Note: every value here is a machine-learned estimate of the named method's result; none was calculated or measured. Some random noise has been added.

The estimated hybrid DFT (HSE06) result for the E_b (neutral pair from neutral constituents, isolated defects minus complex) of the aluminum–sodium complex (Al_B–Na_B) in cubic boron arsenide is 0.3 eV.
The estimated hybrid DFT (HSE06) functional places the pairing energy (neutral defects, positive means attraction) for the (V_{O} + As_{Sn}) complex in rutile tin dioxide at 0.5 eV.
Next is the tungsten–ruthenium complex (W_{i}–Ru_{i}) in anatase titania (I4_1/amd), where estimated hybrid DFT (HSE06) puts the binding energy (positive if they attract) (between neutral defects) at about 0.7 eV.
For As on the W sublattice and substitutional Ni on the W site side by side in monolayer WSe2, the neutral-pair binding energy expected from estimated hybrid DFT (HSE06) is about 1.1 eV.
The value we adopt for the estimated hybrid DFT (HSE06) binding energy for neutral pair from neutral constituents (energy cost of separating the pair) of Co at the N position adjacent to S in an interstitial position in sinoite (Si₂N₂O) is 2.87 eV.
With estimated hybrid DFT (HSE06), the pairing energy for neutral defects (positive means attraction) for interstitial Mn next to interstitial Pt in zinc-blende GaSb (F-43m) is 1.38 eV.
The estimated hybrid DFT (HSE06) functional places the binding energy of the complex (isolated defects minus complex) for neutral pair from neutral constituents for the Bi_In-V_In associate in cubic In₂O₃ at about 3.3 eV.
For the E<sub>bind</sub> (neutral defects, positive if bound) of the (Sc<sub>i</sub>–Ag<sub>i</sub>) defect complex in monoclinic HfO<sub>2</sub>, estimated hybrid DFT (HSE06) yields about 0.0 eV.
The association energy for neutral defects (positive = bound) obtained with estimated hybrid DFT (HSE06) for a complex of copper at the zinc position and scandium at the zinc position (Cu<sub>Zn</sub>–Sc<sub>Zn</sub>) in ZnTe is 2.3 eV.
The table lists the estimated hybrid DFT (HSE06) E$_{bind}$ (positive = bound) for neutral pair from neutral constituents for the N-Zn pair (N$_{Te}$–Zn$_{i}$) in ZnTe as 2.49 eV.
Estimated hybrid DFT (HSE06) | Bi_O-P_O in C-type Y₂O₃ | binding energy (positive if they attract) (between neutral defects) | 1.9 eV
In the case of As on O's site next to F on O's site in ZrSiO4 (I41/amd), the pair binding energy (neutral pair from neutral constituents, energy cost of separating the pair) from estimated hybrid DFT (HSE06) is 3.52 eV.
Our estimated hybrid DFT (HSE06) estimate of the pair dissociation energy (energy needed to split the neutral pair into isolated neutral defects) for the Cl_Se substitutional defect directly beside Re occupying one Mo site in monolayer MoSe2 is 1.1 eV.
Modelling a defect pair of interstitial O and interstitial F in anatase (TiO2) with estimated hybrid DFT (HSE06), one finds that the binding energy E_b (positive means attraction) for neutral defects is 0.5 eV.
